{"compound": "Ti4Cu3Rh", "space_group": "Pca21", "method": "ML-r2SCAN meta-GGA", "bulk modulus [GPa]": 151}
{"compound": "In7GaRu4", "space_group": "Pmm2", "method": "ML-r2SCAN+rVV10", "bulk modulus [GPa]": 125}
{"compound": "Co7Ir3", "space_group": "Amm2", "method": "ML-r2SCAN meta-GGA", "bulk modulus [GPa]": 243}
{"compound": "trigonal LaGaGe", "space_group": "P3m1", "method": "ML-r2SCAN meta-GGA", "bulk modulus [GPa]": 72}
{"compound": "monoclinic ScNiZn₁₁", "space_group": "C2/m", "method": "ML-r2SCAN meta-GGA", "bulk modulus [GPa]": 106}
{"compound": "monoclinic Hf₂ZrNi₂Pd₂As₄", "space_group": "Pm", "method": "ML-r2SCAN meta-GGA", "bulk modulus [GPa]": 142}
{"compound": "tetragonal BaNiCa₆", "space_group": "P4/mmm", "method": "ML-r2SCAN meta-GGA", "bulk modulus [GPa]": 17.1}
{"compound": "Na2Mg2RuH8", "space_group": "Pbam", "method": "ML-r2SCAN meta-GGA", "bulk modulus [GPa]": 43.3}
{"compound": "SrFe2ZrO6", "space_group": "P21/m", "method": "ML-r2SCAN meta-GGA", "bulk modulus [GPa]": 174}
{"compound": "orthorhombic Sc₃Zn₃Al₂", "space_group": "Cmcm", "method": "ML-r2SCAN meta-GGA", "bulk modulus [GPa]": 83}
{"compound": "RbNa3Tl", "space_group": "Cmmm", "method": "ML-r2SCAN+rVV10", "bulk modulus [GPa]": 9.5}
{"compound": "triclinic CaMnSiO₅", "space_group": "P-1", "method": "ML-r2SCAN+U", "bulk modulus [GPa]": 137}
{"compound": "hexagonal Nb₃AlC₂", "space_group": "P6₃/mmc", "method": "ML-DFT (PBEsol)", "bulk modulus [GPa]": 218}
{"compound": "orthorhombic Sc₂AlZn₃", "space_group": "Fmmm", "method": "ML-r2SCAN meta-GGA", "bulk modulus [GPa]": 87}
{"compound": "tetragonal CaNi₄Si₆", "space_group": "I-42m", "method": "ML-r2SCAN meta-GGA", "bulk modulus [GPa]": 140}
{"compound": "tetragonal Ca₂Pd₅Bi", "space_group": "I4mm", "method": "ML-r2SCAN meta-GGA", "bulk modulus [GPa]": 84}